* amorphous gallium-arsenic-antimony-tellurium (13 at.% Ga, 28 at.% As, 31 at.% Sb and 28 at.% Te): ML-r2SCAN+D3 (remark: a learned potential made the glass) predicted bandgap without tail states 1.1 eV
* SnSe monolayer supported on PtTe: ML-r2SCAN+rVV10 unrelaxed work of adhesion 0.4 J m⁻²
* MgBe3Te4 (space group P-43m), vacancy-mediated beryllium self-diffusion, ion charge: 1, path: the easiest: ML-HSE06 on a learned potential's paths barrier height for migration 1.2 eV
* Er5Ga3 on 3C-SiC(110): ML-DFT (r2SCAN) energy per unit interface area 1.5 J m⁻²
* Ba2ZrMn5Te6Pt6 (space group Cmmm): ML-DFT (r2SCAN) modulus of rigidity 27 GPa
* Pb3LaTiNb3O14(104) slab (space group P1), from the bulk band edges: ML-hybrid DFT (HSE06) ionization energy 6.7 eV
* Ca2RhHfO6 (space group P21/c): ML-DFT-PBEsol modulus of rigidity 79 GPa
* SrWON2 (space group P1), H(i): ML-hybrid DFT (HSE06) (remark: further charges may be stable) (+1/0) defect level above the top of the valence band 1.4 eV
* Na3Ca2PH4 (space group Pna21): ML-DD-r2SCANH predicted electronic band gap 3.4 eV
* C10H6Cl4CuF2N2(011) slab (space group P-1): ML-r2SCAN+rVV10 E_surf 0.1 J m⁻²
* Hf0.8Ga0.2O1.9 deposited on MoS2 monolayer: ML-r2SCAN with hybrid band edges (remark: a learned potential made the glass; this method failed a lab check) band offset CBM(Hf0.8Ga0.2O1.9) − CBM(MoS2) 2.1 eV
* Mg3SbBr3 (space group P321): ML-r2SCAN and r2SCAN+rVV10 electronic dielectric constant 4.5
* Li5AlH8 (space group Cmmm): ML-hybrid DFT (HSE06) predicted electronic band gap 4.4 eV
* Ir(001) on MgTiO3(10−14) (ilmenite structure): ML-r2SCAN+rVV10 with HSE06 band edges n-type SBH 1.7 eV
* Fm-3m SrTe(100) on Fm-3m KCl(100), fit 2: ML-r2SCAN+rVV10 (remark: this method failed a lab check) work of separation 0.3 J m⁻²
* NaFeO2(01-18) slab (space group R-3m), from the bulk band edges: ML-r2SCAN+U ionization energy 4.6 eV
* a-Ge20.8Al14La1.1O64.2: an ML model of a learned potential volumetric mass density 3.4 g/cm3
* NiTeS (space group Pnma): ML-DFT (r2SCAN) incompressibility 74 GPa
* interface between InNb and HfO2, interfacial oxygen 7 nm⁻²: ML-DFT (r2SCAN) (remark: a learned potential made the glass; this method failed a lab check) metal gate effective work function 4.5 eV
* Ta2B on Ga2AsSb(001): ML-r2SCAN with HSE06 band edges (remark: this method failed a lab check) n-type SBH 0.1 eV
* NbAl7P8Se4O28 (space group Pmm2), Si(Al), Δμ at the growth limit of lowest defect ΔH_f: ML-r2SCAN with HSE06 band edges (remark: further charges may be stable) defect formation energy at mid-gap 1.5 eV
* NbIrS4 bilayer: ML-r2SCAN+rVV10 (remark: this method failed a lab check) work of separation 0.35 J m⁻²
* Re (10-10) [P63/mmc] grown on Sr2In2O5 (100) [Ima2]: ML-r2SCAN+rVV10 (remark: this method failed a lab check) work of separation 2.9 J m⁻²
* interface of Ca0.5Pb0.5Zr0.75Ti0.25O3 with Y0.5La0.5ScO3, coherently strained to (001)-oriented PrScO3: an ML model of a dielectric-dependent hybrid with spin–orbit coupling (remark: this method failed a lab check) band offset CBM(La0.5Y0.5ScO3) − CBM(Ca0.5Pb0.5Zr0.75Ti0.25O3) 1.8 eV